Values estimated by a neural network for possibly hypothetical materials (not calculations).

With ML-DFT-r2SCAN, we obtain for Ta₃Al₉SiAs₃ in No. 12 a rms Fermi velocity of 4.5 ×10⁵ m/s.